Surrogate-model predictions

At the ML-estimated HSE06 level, an O interstitial beside N at an O site in monoclinic ZrO2 (remark: shallow levels aren't counted) shows a transition level above valence band (-1/-3) of 2.89 eV.
At the ML-predicted HSE06 level, a nearest-neighbor pair of substitutional Na on the Hf sublattice and a Mg atom occupying a Hf site in baddeleyite-type HfO2 (remark: shallow levels aren't counted) shows a thermodynamic charge transition level (0/-1) from the valence band of 0.86 eV.